According to ML-r2SCAN+rVV10, monolayer HfSe2 on Mg(10-10) has an unrelaxed interfacial cleavage energy of 0.64 J m⁻². According to ML-r2SCAN, Ba2BiNbO6 [Pn-3] has a valence-band hole effective mass of 0.38 m0. According to ML-HSE06, a neutral O vacancy (V_O) in Cs2TiMo2TeO12 [C2/m] (O-rich regime) has a defect formation enthalpy ΔHf of 1.88 eV. At the ML-HSE06 level, BaGa2As2O7 [Pnma] shows a predicted energy band gap of 5.24 eV.